Estimated by a model fitted to DFT

Within ML-HSE06, Nb migration by the vacancy mechanism in InP [F-43m] (zinc-blende, on In's site, paired with a vacancy of In, charge -1) is found to have an activation energy for migration of 1.84 eV.